Task: estimate the ML-r2SCAN+rVV10 with HSE06 band edges result for the NbN (100)–single-layer PbI₂ interface (remark: this method failed a lab check).
Answer: barrier height ΦBn 0.1 eV